# Learned estimates of DFT results for real and hypothetical materials (not first-principles results)

According to ML-r2SCAN, non-crystalline Y16.7Si14.8Al5.6O63 (remark: a learned potential made the glass) has a predicted band gap including tail states of 4.6 eV. According to ML-r2SCAN+D3, non-crystalline GeSiS (atomic ratio Ge:Si:S = 44:11:45) (remark: a learned potential made the glass) has a predicted electronic gap not counting tail states of 1.6 eV. According to ML-HSE06, Gd on Si's site in BaGd2Si2O8 [C2/c] (remark: further charges may be stable) has a (−/0) thermodynamic transition level above the valence band edge of 1.3 eV. At the ML-r2SCAN level, RhRu3Se8 [No. 148] shows a G of 89 GPa. At the ML-r2SCAN, quasi-harmonic to first order level, PtAg2 [No. 71] shows a r²SCAN orientation-averaged coefficient of linear thermal expansion at 300 K of 15 ×10⁻⁶ K⁻¹. According to ML-r2SCAN+rVV10 with HSE06 band edges, cubic RhSi(110) on top of orthorhombic ZnSb(100) (remark: this method failed a lab check) has a barrier height ΦBn of 0.6 eV. According to ML-r2SCAN, KLiWO4·H2O [No. 61] has an effective hole mass of 17 m₀. According to an ML model of a learned potential, amorphous Ga29Si11Ge6Te54 has a ρ of 4.8 g/cm³. At the ML-r2SCAN+rVV10 with HSE06 band edges level, tetragonal TaO2(110) on top of trigonal SnSe2(0001) (remark: this method failed a lab check) shows a barrier height ΦBn of 0.2 eV. At the ML-r2SCAN level, a neutral O-site vacancy (V_O) in AuGaO2 [No. 166] (O-rich regime) shows a defect formation energy of 3.9 eV. At the ML-r2SCAN level, Ta2Rh5Ga [No. 55] shows a Drude plasma energy ħΩ_p of 1.6 eV. At the ML-PBEsol level, the Hf5BrS4 (0 1 0) surface [No. 71] shows a WF of 3.4 eV. According to ML-r2SCAN+rVV10, non-crystalline BCN:H (40 at.% B, 36 at.% C, 19 at.% N and 5 at.% H, ρ = 3.094 g/cm³) (remark: a learned potential made the glass) has a Young's modulus E of 575 GPa. At the ML-r2SCAN level, the CuMg2 (2 1 1) surface [No. 227] shows a WF of 3.8 eV. According to ML-r2SCAN+rVV10 with HSE06 band edges, the orthorhombic SrN6(001)/monoclinic As2Se3(010) heterointerface has a valence band offset of SrN6 with respect to As2Se3 of -1.7 eV. According to ML-r2SCAN, a neutral Sn-site vacancy (V_Sn) in Na5Fe4Sn4O16F [No. 82] (Sn-rich regime) has a defect formation energy of 8.5 eV. At the ML-r2SCAN level, AgAuZnZrTe4 [I-4] shows an E_form of -0.4 eV atom⁻¹. At the ML model of a dielectric-dependent hybrid + spin-orbit coupling level, Ba0.5Ca0.5Sn0.75Ti0.25O3/AgNbO3 on CaHfO3(001) (remark: this method failed a lab check) shows a conduction band offset of AgNbO3 with respect to Ba0.5Ca0.5Sn0.75Ti0.25O3 of -1.5 eV. According to ML-r2SCAN+rVV10, Zr2Sn2As3Se10 [No. 166] has a Drude plasma energy ħΩ_p of 1.7 eV. According to ML-r2SCAN+U, C9H17NO3 [No. 4] has an E_form of -0.4 eV atom⁻¹. According to ML-r2SCAN+rVV10, the C3H12NLiO8P2 (0 1 0) surface [No. 2] (from the bulk band edges) has a valence band maximum below the vacuum level of 7.0 eV. At the ML-r2SCAN level, a neutral Co-site vacancy (V_Co) in FeCo [No. 221] (Co-rich regime) shows a defect formation energy of 2.2 eV. According to ML-r2SCAN, the La3Zr4Ti4Si3C5 (1 0 0) surface [No. 4] has a WF of 3.1 eV. According to ML-r2SCAN+rVV10 with HSE06 band edges, hexagonal Pd2Si(10-10) on top of ThBN(100) (F-43m) (remark: this method failed a lab check) has a barrier height ΦBn of 0.6 eV. According to ML-r2SCAN, the KSr3Ta4O12 (2 1 1) surface [No. 204] has a WF of 2.7 eV. According to ML-r2SCAN with HSE06 band edges, CoSn2 on ZnO(10-10) (remark: this method failed a lab check) has a barrier height ΦBn of 0.0 eV. At the ML-r2SCANh level, MgGa2SnP4 [No. 82] shows a static εr of 11. According to ML-r2SCAN, Ni3Ir/a-ZrO2 (remark: a learned potential made the glass; this method failed a lab check) has an effective metal work function of 4.5 eV. At the ML-r2SCAN level, HoMoN2 [No. 62] shows a Drude plasma energy ħΩ_p of 1.8 eV. According to ML-r2SCAN, V2TaB2 [No. 65] has a compression modulus of 266 GPa. According to ML-r2SCAN+U, TiNiCoO4 [No. 74] has a G of 68 GPa. At the ML-r2SCAN+rVV10 level, Zn3Ga2Te3S3 [No. 162] shows an E_form of -0.6 eV atom⁻¹.